crystal, symmetry, theory, F_vib(50 K) [meV per atom]
KAg3I4, Pmm2, ML-r2SCAN meta-GGA, 9.9